Estimates from a network trained on simulations for possibly hypothetical materials (not calculations):

formula & theory & remark & density [g/cm³] \\
\hline
lanthanum hafnium scandium oxide glass (Hf/(La+Hf+Sc) = 0.33, Sc/(La+Hf+Sc) = 0.2) & ML-r2SCAN+rVV10 & a learned potential made the glass & 6.89 \\